Output of a DFT surrogate for materials that may not exist (not simulated directly):

Within ML-DFT (r2SCAN), a dilute Cu impurity in yttrium (Im-3m, No. 229) is found to have a heat of solution ΔH_sol from the pure element of 0.40 eV.
The (11-20) surface of KAgSeF6 (P312) was studied in ML-DFT (r2SCAN), where its ionization energy equals 6.53 eV.